Surrogate-model predictions

L12 ThRh$_3$(100) on top of tetragonal Ta$_4$N$_5$(100) | ML-r2SCAN+rVV10 | W$_{sep}$ 3.99 J/m2
cubic HfC(100) on top of tetragonal Ta$_4$N$_5$(001) | ML-r2SCAN+rVV10 | W$_{sep}$ 2.57 J/m2
tetragonal ZrS(001) on top of orthorhombic InPO$_4$(011) | ML-r2SCAN+rVV10 (remark: this method failed a lab check: work of separation) | W$_{sep}$ 1.64 J/m2
hexagonal Pt$_2$B(0001) on top of L12 ThRh$_3$(111) | ML-r2SCAN+rVV10 | W$_{sep}$ 3.86 J/m2
C15 PrMg$_2$(100) on top of B$_{27}$-TiB(001) | ML-r2SCAN+rVV10 | W$_{sep}$ 3.6 J/m2
cubic V$_3$Sn(100) on top of cubic SiC$_2$N$_4$(100) | ML-r2SCAN+rVV10 (remark: this method failed a lab check: work of separation) | W$_{sep}$ 2.21 J/m2
tetragonal RbAlF$_4$(001) on top of monoclinic ZnAs$_2$(100) | ML-r2SCAN+rVV10 | W$_{sep}$ 0.18 J/m2
B2 VTc(110) on top of cubic ScSe(100) | ML-r2SCAN+rVV10 | W$_{sep}$ 2.13 J/m2